Estimates, from a fitted model

For each compound: ML-estimated elastic modulus [GPa]; ML-estimated atomic volume [Å^3]; ML-estimated formation enthalpy [eV/at.]
GaCo3C [#221], 240, 10.44, -0.09
Ga0.16Cu2Ge0.84Se3, 57, 21.7, -0.32
Ti0.6Zr0.4B2, 551, 9.21, -1.1
Zr0.9Y0.1O1.926, 215, 11.64, -3.8
Cr3Pd, 200, 13.00, 0.03
Hf6V4Cl3O7, 163, 14.36, -2.3
RuNbSe4, 72, 20.3, -0.73
molybdenum monocarbide, 546, 10.25, -0.19
C0.4262N0.0178Rh3Y [Pm-3m], 204, 15.15, -0.60
Zr3Ni, 103, 19.90, -0.30
WNbTaNi3, 267, 13.89, -0.21
Cs0.8K0.2S1.87, 17.2, 32.8, -0.9
ZnSe0.3S0.7, 86, 20.6, -1.0
RbRe3, 110, 21.9, 0.29
AlCoCu, 169, 12.20, -0.27
Hf0.75Nb0.25Si2, 280, 15.62, -0.61